Surrogate-model predictions

compound  space group  system  theory  migration barrier [eV]
SrTiO3  I4/mcm  diffusion of the Te_O-Va_O complex, tetragonal, +2 charge state  estimated hybrid DFT (HSE06)  1.59
Si  Fd-3m  diffusion of the Ca_Si-Va_Si complex, diamond-cubic, neutral  ML-estimated DFT (r2SCAN)  2.23
Si2N2O  Cmc21  C migration by the vacancy mechanism, orthorhombic, on N's site, paired with a vacancy of N, charge 0  ML-estimated DFT (r2SCAN)  4.58
HfSiO4  I41/amd  Y diffusing interstitially, zircon-type, +3 charge state  surrogate DFT (r2SCAN)  1.05
BAs  F-43m  Ti migration by the interstitial mechanism, zinc-blende, charge +2  ML-hybrid DFT (HSE06)  2.56
Ge  Fd-3m  Hf migration by the interstitial mechanism, diamond-cubic, charge +2  surrogate hybrid DFT (HSE06)  1.61
GaSb  F-43m  Si migration by the interstitial mechanism, zinc-blende, charge +2  ML-estimated DFT (r2SCAN)  1.08
CaF2  Fm-3m  diffusion of the Be_Ca-Va_Ca complex, fluorite-type, -2 charge state  ML-hybrid DFT (HSE06)  1.31